Values estimated by a neural network (not first-principles results)

With ML-r²SCAN with HSE06 band edges, we obtain for Fe vacancy in FeGa3O6 (P-1) (in the growth that favours it most) (remark: further charges may be stable) a defect formation energy at the valence band maximum (q = +1) of 3.42 eV.
With ML-r²SCAN with HSE06 band edges, we obtain for F_Se in AgAlSe2 (I-42d, #122) (growth conditions most conducive to defect formation) (remark: further charges may be stable) a defect formation energy at the valence band maximum (q = +1) of 0.68 eV.
With ML-r²SCAN with HSE06 band edges, we obtain for H_i in podlesnoite (BaCa2(CO3)2F2) (growth conditions most conducive to defect formation) (remark: further charges may be stable) a defect formation energy at the valence band maximum (q = +1) of -1.60 eV.
Calculations on Ni_Ag in wurtz-kesterite Ag2ZnSiS4 (growth conditions most conducive to defect formation) with ML-r²SCAN with HSE06 band edges (remark: further charges may be stable) yield a defect formation energy at the valence band maximum (q = +1) of -0.48 eV.